Surrogate-model predictions

tetragonal Ta₃B₂(111)/tetragonal KrF₂(112) stack / ML-predicted r2SCAN+rVV10 (remark: this method failed a lab check: work of separation) / work of separation 6.61 J m⁻²
tetragonal TiSb₂(101)/cubic NbIr₃(100) stack / ML-predicted r2SCAN+rVV10 / work of separation 3.97 J m⁻²